formula; method; result
TiAlN2(001) [rock salt (100)]/Cu(100), fit 4; ML-r²SCAN+rVV10; interfacial contact potential -2.96 eV
CdS0.5625Se0.4375/In0.5Al0.5As interface, (001) orientation, at the in-plane lattice constant of InP; ML-HSE06+SOC; estimated band gap Eg of the first layer 1.68 eV